Surrogate-model predictions

hexagonal WC(10-11) grown on hexagonal Zn(0001); estimated r2SCAN+rVV10; work of separation 2.8 J/m²
hexagonal PdTe(10-10) grown on cubic Ge(100); estimated r2SCAN+rVV10 (remark: this method failed a lab check: work of separation); work of separation 1.2 J/m²
Ir(111)–Al2SiO5(001) (andalusite structure) interface; estimated r2SCAN+rVV10 (remark: this method failed a lab check: a work of adhesion's change between two substrates); work of separation 1.1 J/m²
fcc Cu(100) grown on tetragonal CuGaS2(103); estimated r2SCAN+rVV10 (remark: this method failed a lab check: work of separation); work of separation 1.7 J/m²
Zr(0001) on Ta2O5(111) (B-type pentoxide structure); estimated r2SCAN+rVV10 (remark: this method failed a lab check: a work of adhesion's change between two substrates); work of separation 2.6 J/m²
β-Co(111) grown on α-BaCu2Se2(101); estimated r2SCAN+rVV10 (remark: this method failed a lab check: work of separation); work of separation 1.9 J/m²
FeB-type TiB(210) grown on NaCl-type GdSb(100); estimated r2SCAN+rVV10; work of separation 2.2 J/m²
hexagonal HfB2(0001) grown on CaCu5-type YCo5(0001); estimated r2SCAN+rVV10; work of separation 4.8 J/m²